Machine-learning estimates, not calculations

compound  symmetry  system  method  remark  result
silicon (Si)  -  complex formed by a substitutional bismuth impurity and interstitial vanadium  ML-estimated HSE06  -  pair binding energy (positive means attraction) for Bi_Si⁺ + vanadium_i⁺ ⇌ (Bi_Si-vanadium_i)²⁺ -0.15 eV
zinc-blende InP  F-43m  vacancy of P next to interstitial Be  ML-predicted HSE06  shallow levels aren't counted  (+/3+) thermodynamic transition level above the valence band edge 0.32 eV
alpha-stannous oxide  -  complex formed by a carbon substitutional on oxygen and a vacancy on the tin sublattice  ML-predicted HSE06  -  pair binding energy (positive means attraction) for neutral defects 3.05 eV
aluminum arsenide (AlAs)  -  Sb_i diffusion, q=+3  ML-estimated HSE06  -  migration barrier 1.63 eV
θ-aluminium oxide  C2/m, no. 12  tungsten–vacancy pair moving on the aluminum sublattice, q=0  estimated r2SCAN  -  migration barrier 3.16 eV
gallium(III) phosphide (GaP)  -  As_i diffusion, q=+3  estimated HSE06  -  migration barrier 1.62 eV
polar orthorhombic hafnium dioxide  Pca2_1, no. 29  complex formed by a bromine substitutional on oxygen and an oxygen self-interstitial  ML-HSE06  -  pair binding energy (positive means attraction) for Br_O²⁺ + O_i²⁺ ⇌ (Br_O-O_i)⁴⁺ 0.25 eV
zinc(II) oxide (ZnO)  -  complex formed by a sodium substitutional on zinc and interstitial fluorine  ML-HSE06  -  pair binding energy (positive means attraction) for Na_Zn⁻ + F_i⁻ ⇌ (Na_Zn-F_i)²⁻ 0.05 eV
alpha-quartz silicon dioxide  -  complex formed by interstitial fluorine and interstitial vanadium  surrogate HSE06  -  pair binding energy (positive means attraction) for neutral defects 5.13 eV
HfZrO4  Pc  Si on Zr's site next to Ta on Hf's site, an ordered alloy  surrogate HSE06  -  pair binding energy (positive means attraction) for Si_Zr²⁻ + Ta_Hf²⁻ ⇌ (Si_Zr-Ta_Hf)⁴⁻ -0.07 eV
α-quartz germanium oxide  P3_121, no. 152  complex formed by a calcium substitutional on germanium and interstitial vanadium  ML-HSE06  shallow levels aren't counted  (0/+) thermodynamic transition level above the valence band edge 1.97 eV
aluminum nitride (AlN)  -  complex formed by a scandium substitutional on aluminum and interstitial chromium  estimated HSE06  -  pair binding energy (positive means attraction) for neutral defects 0.58 eV